Surrogate-model predictions for known or invented materials.

| crystal | theory | remark | work of interfacial separation [J m⁻²] |
|---|---|---|---|
| R3c BiAlO3(11-20) on Fm-3m SrTe(100) | ML-r2SCAN+rVV10 | this method failed a lab check | 0.81 |
| P6_3/mmc Ti2AlC(0001) on C2/m Al2O3(100) | ML-r2SCAN+rVV10 | this method failed a lab check | 1.35 |
| Fm-3m TaC(100) on Im-3m W(110), fit 4 | ML-r2SCAN+rVV10 | this method failed a lab check | 3.94 |
| Fm-3m Co(110) on Fd-3m ZnGa2O4(110) | ML-r2SCAN+rVV10 | this method failed a lab check | 1.98 |
| P6_3/mmc Mg(0001) on P4/nmm ZrSiS(001) | ML-r2SCAN+rVV10 | this method failed a lab check | 0.75 |
| Fm-3m CsF(100) on Pmc2_1 AlGaN2(010) [wurtzite (10-10)] | ML-r2SCAN+rVV10 | this method failed a lab check | 0.82 |
| Fm-3m K2PdCl6(111) on R-3c Ga2O3(0001) | ML-r2SCAN+rVV10 | this method failed a lab check | 0.50 |
| F-43m GaSb(110) on P63/mmc Ru(0001), fit 3 | ML-r2SCAN+rVV10 | this method failed a lab check | 2.59 |
| R-3m B6O(0001) on Pnma HfSi(001) | ML-r2SCAN+rVV10 | this method failed a lab check | 3.45 |
| C2/m HgCdO2(100) on F-43m GaAs(110) | ML-r2SCAN+rVV10 | this method failed a lab check | 0.89 |
| Pnma IrSi(010) on Cmcm YBO3(100), fit 2 | ML-r2SCAN+rVV10 | this method failed a lab check | 1.44 |
| P-3m1 BaMg2As2(0001) on P6_3/mmc InGaO3(0001) | ML-r2SCAN+rVV10 | this method failed a lab check | 1.33 |
| Pm-3m Cu3Au(111) on P63mc PbI2(0001) [4H polytype] | ML-r2SCAN+rVV10 | this method failed a lab check | 0.40 |
| Fm-3m ScN(100) on P4/nmm LaOF(101) | ML-r2SCAN+rVV10 | this method failed a lab check | 0.98 |
| Pnma SrHfO3(001) on R-3m RbNdO2(10-14) | ML-r2SCAN+rVV10 | this method failed a lab check | 0.99 |
| Cmcm TaB(001) on P-3m1 SnS2(0001) | ML-r2SCAN+rVV10 | this method failed a lab check | 2.44 |
| F-43m CdTe(110) on P4_2/mnm FeGa3(001) | ML-r2SCAN+rVV10 | this method failed a lab check | 1.14 |
| Fm-3m Ir(111) on P6/mmm YSi2(11-20) | ML-r2SCAN+rVV10 | this method failed a lab check | 4.10 |
| Fd-3m ZrW2(100) on Fm-3m Rb2S(110) | ML-r2SCAN+rVV10 | this method failed a lab check | 1.48 |
| C2/m Pt3Si(11-1) on P6_3/mmc InGaO3(0001) | ML-r2SCAN+rVV10 | this method failed a lab check | 1.67 |
| P-3m1 Ag2F(10-10) on P4/nmm TmOI(001), coincidence cell 2 | ML-r2SCAN+rVV10 | this method failed a lab check | 0.43 |
| Fm-3m KF(100) on P6_3/mmc V2AlC(0001) | ML-r2SCAN+rVV10 | this method failed a lab check | 0.74 |
| I41md TaP(101) on P63/mmc MoSe2(0001) | ML-r2SCAN+rVV10 | this method failed a lab check | 0.67 |
| P4/nmm NdOCl(001) on P-4m2 HgCdTe2(001) [zincblende (100)] | ML-r2SCAN+rVV10 | this method failed a lab check | 0.24 |